Machine-learning estimates for materials that may not exist (not simulated directly).

ML-r2SCAN run on TiNb3C2Bi2 in P3m1 finished: K_0 = 141 GPa
ML-r2SCAN run on GeBPO5 in P-1 finished: isotopically pure average lattice thermal conductivity at 300 K (r2SCAN, BTE) = 3.4 W/(m K)
ML-r²SCAN+rVV10 run on a-Ga14Ge13Te68Se5 (remark: a learned potential made the glass) finished: Young's modulus = 22.2 GPa
ML-r2SCAN run on SiGe3Rh3ClO12 in Cm (remark: without LO-TO splitting) finished: ω_max(Γ) = 888 cm⁻¹
ML-r2SCAN run on Hf6Pd7Al16 in Fm-3m, neutral aluminum vacancy, Al-rich finished: E_f = 1.80 eV
ML-r²SCAN+rVV10 run on Fe(BrO4)2·6H2O in P-3m1 finished: formation energy per atom = -0.70 eV/atom
ML-r2SCAN run on Ti3ScIr2 in Cmmm finished: predicted E_gap = 0.00 eV
ML-r²SCAN+rVV10 run on Rb4BaSr3U4Te12Se4 in I4mm finished: conduction-band effective mass = 4.5 m₀
ML-r²SCAN with HSE06's shift run on amorphous Ga50S50 (remark: a learned potential made the glass; this method failed a lab check) finished: predicted optical band gap E_g from the Tauc plot = 2.27 eV
ML-r2SCAN run on AgBi2OsO6 in R3, at 300 K finished: lattice thermal conductivity κ_l in the absence of isotopic disorder = 1.22 W/(m K)
ML-HSE06 + SOC run on In0.875Al0.125As/GaSb heterojunction, pseudomorphic on Al0.0625Ga0.9375Sb(001) (remark: this method failed a lab check) finished: ΔE_v (first layer relative to the second layer) = -0.59 eV
ML-r²SCAN+rVV10 run on PbPtSe3 in Cmcm finished: formation energy per atom = -0.44 eV/atom
ML-r2SCAN run on LiAg5Si4 in P-1, (10-1) facet finished: E_vac − E_F = 4.16 eV
ML-r2SCAN run on GaAl7W16O48 in I212121 finished: K_0 = 233 GPa
ML-r²SCAN+rVV10 run on a-(Sc2O3)0.509(La2O3)0.194(Nb2O5)0.148(SrO)0.148 (remark: a learned potential made the glass) finished: Young's modulus = 106 GPa
ML-GW (G₀W₀@r²SCAN) run on Ba3WO6 in C2/m finished: predicted E_gap = 4.55 eV